Calculated results with some random noise added

Within approximate HSE06 hybrid DFT, Zn on Ga's site next to Zn on Ga's site in InGaZnO4 [P2/m] (an ordered alloy) is found to have a binding energy (positive if they attract) (Zn_Ga(-1) + Zn_Ga(0) → Zn_Ga–Zn_Ga(-1)) of -0.1 eV. Ga on As's site next to O on As's site in zinc-blende GaAs [F-43m] was studied in approximate HSE06 hybrid DFT, where its binding energy (positive if they attract) (Ga_As(-2) + O_As(+1) → Ga_As–O_As(-1)) equals 1.3 eV. Within approximate HSE06 hybrid DFT, Ca on Hf's site next to Lu on Hf's site in monoclinic HfO2 [P21/c] (remark: the host may rearrange around Ca_Hf–Lu_Hf(+2); the host may rearrange around Ca_Hf(0)) is found to have a binding energy (positive if they attract) (Fermi level at the host's own trapped hole's level) of 0.86 eV. Within approximate HSE06 hybrid DFT, a defect pair of nitrogen at the oxygen position and yttrium at the zirconium position in m-zirconium oxide is found to have a binding energy (positive if they attract) (Fermi level at the conduction band's bottom) of -0.46 eV. A defect pair of aluminum at the silicon position and nitrogen at the oxygen position in zircon (ZrSiO<sub>4</sub>) was studied in approximate HSE06 hybrid DFT, where its binding energy (positive if they attract) (Al_Si(-1) + N_O(0) → Al_Si–N_O(-1)) equals -0.49 eV. Within approximate HSE06 hybrid DFT, a defect pair of lanthanum at the hafnium position and a silicon-on-hafnium antisite in hafnium orthosilicate (HfSiO<sub>4</sub>) [I4<sub>1</sub>/amd, tetragonal] is found to have a binding energy (positive if they attract) (La_Hf(-1) + Si_Hf(+1) → La_Hf–Si_Hf(0)) of 0.87 eV. Within approximate HSE06 hybrid DFT, a defect pair of beryllium at the silicon position and scandium at the silicon position in 4H-silicon carbide [P6<sub>3</sub>mc, hexagonal] (remark: Be_Si–Sc_Si(+1) can rearrange into a lower defect; Be_Si–Sc_Si can rearrange into a lower defect) is found to have a binding energy (positive if they attract) (Be_Si(0) + Sc_Si(0) + h⁺ → Be_Si–Sc_Si(+1)) of 1.29 eV.